Estimates, from a fitted model

Table. ML-estimated high-frequency dielectric constant.
LiEuF4 = 2.25
K₃PdCl₅ = 2.64
Pb₀.₁SeSn₀.₉ = 21.2
IrBr₄ = 6.3
Ba₃In₂As₄ = 9.8
DyHg₃Br₉ = 4.03
beryllium phosphide (space group Ia3̄) = 8.2
iron(III) sulfide = 12.2
Pb₁.₈₃Mg₁.₀₂Nb₀.₉₈O₆.₃₉ = 5.3
Sr₄Sn₃O₁₀ = 3.71
HS = 3.38
Mn₂.₈₁Fe₀.₁₉O₄ = 5.3
Ba₃Sb₃Al = 9.5
BaH₉Au₅ = 6.1
Sr₂TeO₄ = 3.53
Zn0.99Mn0.01O = 3.75